## LaLi₈Ga₄ [I4/mmm]
ML-r2SCAN meta-GGA results
interband ε2 (0.5 eV): 63